Estimates, from a fitted model

# ML-estimated volume per atom [Å^3]; ML-estimated formation enthalpy [eV per atom]; ML-estimated characteristic Debye temperature [K]; ML-estimated maximum zone-centre phonon frequency [cm⁻¹]; ML-estimated rigidity [GPa]
La0.05Ti0.95Na0.05Ba0.9Te0.05O3 13.1 -3.38 415 730 68
GaTeCu2 18.5 -0.22 217 240 24.1
Mo2KSmO8 (C2/c) 14.6 -2.55 313 920 27.4
W2Cu3O9 (Pnma) 12.6 -1.61 334 960 40.0
FeTl2Ta2Se6 24 -0.67 158 250 18.9
Rh0.53Pd0.47 14.2 0.03 387 210 92
ErTeBrO3 (Pnma) 19.4 -2.30 214 720 19.9
Sm3Si2FO8 12.7 -3.68 460 1000 65
SrNiSn2 24 -0.53 241 210 28.6
CsH6SiSr3OF5 14.6 -2.27 293 1900 19.0
Mo5As3 15.6 -0.25 386 330 91
AuNiHf 16.1 -0.58 284 200 69
Ca0.056Hf0.056Al0.888As0.85Sb0.15 24 -0.58 316 420 30.7
Sc3Te2SeBr21 34 -1.01 129 290 6.4
Sc3GaFe3SiSe11 22 -1.07 243 430 24.5
H10PtN2Cl2F2 10.5 -0.78 251 3100 8.8